Estimated by a model fitted to DFT

Interstitial carbon diffusion in Ge (germanium) (No. 227) (diamond-cubic, q=+2) was studied in ML-r2SCAN, where its migration barrier equals 0.67 eV.